Surrogate-model predictions

At the surrogate r2SCAN+rVV10 level, the Ba5Ta4O15(0001) (P-3m1)/MgAl2O4(111) (Fd-3m) interface shows an interface separation energy of 2.4 J/m^2. At the surrogate r2SCAN+rVV10 level, the Mo5Si3(110) (I4/mcm)/HfRu(100) (Pm-3m) interface shows an interface separation energy of 4.6 J/m^2. According to surrogate r2SCAN+rVV10, the TaS2(0001) (P63/mmc)/ZrTe(10-10) (P-6m2) interface has an interface separation energy of 0.4 J/m^2. At the surrogate r2SCAN+rVV10 level, the TiAl-terminated Ti3AlN(111)/Ni(111) interface (remark: this method has passed no lab check, and failed one on pairs that react) shows a work of interfacial separation per unit area of 4.9 J/m^2. At the surrogate r2SCAN+rVV10 level, P-3m1 Sb2Te(0001) on R-3c Ti2O3(0001) shows an interface separation energy of 1.2 J/m^2. At the surrogate r2SCAN+rVV10 level, the Se(10-10) (P3121)/RbHoSe2(10-11) (R-3m) interface shows an interface separation energy of 0.4 J/m^2. According to surrogate r2SCAN+rVV10, Pnma PdSi(011) on Fm-3m MgS(100) (remark: this method failed a lab check: work of separation) has an interface separation energy of 0.6 J/m^2. At the surrogate r2SCAN+rVV10 level, the ZrSi2(001) (Cmcm)/LaNbO4(010) (C2/c) interface (remark: this method failed a lab check: work of separation) shows an interface separation energy of 1 J/m^2. At the surrogate r2SCAN+rVV10 level, the Nb5Ge3(110) (I4/mcm)/Ti(0001) (P63/mmc) interface shows an interface separation energy of 4.5 J/m^2. According to surrogate r2SCAN+rVV10, P6/mmm VB2(10-11) on P6/mmm YCo5(10-10) has an interface separation energy of 4 J/m^2. At the surrogate r2SCAN+rVV10 level, P63/mmc Mg(0001) on Fm-3m Li2Te(111) (remark: this method failed a lab check: work of separation) shows an interface separation energy of 0.4 J/m^2. According to surrogate r2SCAN+rVV10, the W2B(001) (I4/mcm)/ScGe(010) (Cmcm) interface has an interface separation energy of 4.3 J/m^2. At the surrogate r2SCAN+rVV10 level, the FeSn(0001) (P6/mmm)/YPt2(111) (Fd-3m) interface shows an interface separation energy of 3.5 J/m^2. According to surrogate r2SCAN+rVV10, the CaAg(010) (Cmcm)/LaOF(101) (P4/nmm) interface (remark: this method failed a lab check: work of separation) has an interface separation energy of 0.7 J/m^2. At the surrogate r2SCAN+rVV10 level, the Zr(10-10) (P63/mmc)/ScB2(0001) (P6/mmm) interface shows an interface separation energy of 7.8 J/m^2. According to surrogate r2SCAN+rVV10, Pa-3 PdSb2(110) on P42/nmc Nb4O5(100) has an interface separation energy of 2.6 J/m^2. At the surrogate r2SCAN+rVV10 level, the BaAg5(0001) (P6/mmm)/Ni(111) (Fm-3m) interface shows an interface separation energy of 2.5 J/m^2. At the surrogate r2SCAN+rVV10 level, the Ta3AlC2(0001) (P63/mmc)/YbSi2(10-11) (P6/mmm) interface shows an interface separation energy of 3.6 J/m^2. According to surrogate r2SCAN+rVV10, the NaTaO3(120)/In(101) interface (remark: this method failed a lab check: a work of adhesion's change between two substrates) has a work of interfacial separation per unit area of 0.4 J/m^2. According to surrogate r2SCAN+rVV10, the InTe(111) (Fm-3m)/MgB4(100) (Pnma) interface (remark: this method failed a lab check: work of separation) has an interface separation energy of 0.8 J/m^2. At the surrogate r2SCAN+rVV10 level, Pm-3m CuAu3(100) on R-3m Sr2NI(0001) (remark: this method failed a lab check: work of separation) shows an interface separation energy of 0.8 J/m^2. At the surrogate r2SCAN+rVV10 level, Pm-3m MgAu(110) on R-3m KNdTe2(10-11) (remark: this method failed a lab check: work of separation) shows an interface separation energy of 0.5 J/m^2. At the surrogate r2SCAN+rVV10 level, the Ta2C(0001)/Cd(0001) interface (remark: this method has passed no lab check, and failed one on pairs that react) shows a work of interfacial separation per unit area of 2.8 J/m^2. At the surrogate r2SCAN+rVV10 level, the B-terminated ZrB2(0001)/Pd(111) interface (remark: this method has passed no lab check, and failed one on pairs that react) shows a work of interfacial separation per unit area of 4.7 J/m^2.